1. HgZn35Te28S8 in P-4m2: ML-r²SCAN+rVV10 enthalpy of formation -0.59 eV atom⁻¹
2. BaRuTeO6 in #149: ML-r2SCAN meta-GGA enthalpy of formation -1.70 eV atom⁻¹
3. LaEuNb2O2F12 in #82: ML-r²SCANh enthalpy of formation -3.75 eV atom⁻¹
4. Cs2Y3In7Cu2Au2 in #63: ML-r²SCAN+rVV10 enthalpy of formation -0.48 eV atom⁻¹
5. SrMgPt6O14 in #2: ML-r²SCAN+rVV10 enthalpy of formation -1.11 eV atom⁻¹
6. Nb4C2SbAs in P-6m2: ML-r2SCAN meta-GGA enthalpy of formation -0.63 eV atom⁻¹
7. Ca3Ga2O6 in #167: ML-HSEsol enthalpy of formation -2.60 eV atom⁻¹
8. Si4Sb2Te5S4 in #12: ML-HSE06+D3 enthalpy of formation -0.24 eV atom⁻¹
9. Pd2Ag2Ga7 in #12: ML-r2SCAN meta-GGA enthalpy of formation -0.17 eV atom⁻¹
10. CoFe2CdC in #123: ML-r2SCAN meta-GGA enthalpy of formation 0.20 eV atom⁻¹
11. Mg3Ta4Fe3S16 in #55: ML-DFT (PBEsol) enthalpy of formation -0.94 eV atom⁻¹
12. Sr3AgTe3 in #44: ML-r2SCAN meta-GGA enthalpy of formation -1.55 eV atom⁻¹
13. Sn2AsTe4 in #127: ML-rVV10 enthalpy of formation -0.08 eV atom⁻¹
14. Na9AcSi4S12 in #5: ML-r2SCAN meta-GGA enthalpy of formation -1.36 eV atom⁻¹
15. Ca6V3ReO15 in #194: ML-r²SCANh enthalpy of formation -2.93 eV atom⁻¹
16. Ti2Cu2Al in #136: ML-r2SCAN meta-GGA enthalpy of formation -0.27 eV atom⁻¹